ML estimates for possibly hypothetical materials (not first-principles results).

[ML-r2SCAN] N4Nb3Sc (#221): spectral position of the reflectivity minimum = 422 nm
[ML-r2SCAN+rVV10] Cu(111) in contact with C49-structured TiSi2(001) (remark: this method failed a lab check): W_adh (upper limit 2 × metal surface energy) = 2.98 J/m²
[ML-r2SCAN] Ge5Ir15Mn2Ni2Sn3 (#5): ρλ product along the best axis = 20.3 ×10⁻¹⁶ Ω m²
[ML-r2SCAN] Ag4AlGaY (#157): elastic stiffness constant C44 = 29.8 GPa